At the ML-r²SCAN+rVV10 level, the monolayer WS2/Ta(110) interface shows an unrelaxed work of separation W_sep of 1.81 J m⁻².
According to ML-r²SCAN+rVV10, monolayer PdS2 on TiTe2 has an unrelaxed work of separation W_sep of 0.27 J m⁻².
According to ML-r²SCAN+rVV10, the monolayer α-In2Se3 (octahedral In down)/ZrN(100) interface has an unrelaxed work of separation W_sep of 2.04 J m⁻².
According to ML-r²SCAN+rVV10, the monolayer WSe2/PtTe interface has an unrelaxed work of separation W_sep of 0.33 J m⁻².